Estimates, from a fitted model

# ML-estimated energy gap [eV]; ML-estimated enthalpy of formation [eV atom⁻¹]; ML-estimated Debye θ [K]; ML-estimated shear modulus G [GPa]; ML-estimated relative permittivity
BaZrTeS2: 1.26 -1.91 235 28 51
Ca2ErNbO6: 3.97 -3.43 495 79 27.0
Zn0.98In0.02S: 3.59 -1.04 338 32 8.5
Tl2.7K0.3SbSe3: 1.23 -0.40 113 7.2 34.2
BAgS2: 3.36 -0.36 275 23 8.3
YbNbSe2O8: 3.18 -2.09 346 40 21.2
Y0.41Er0.59PO4: 8.16 -3.40 516 64 8.3
LaBaSn2S5.82Se0.18: 1.60 -1.43 256 25 19.8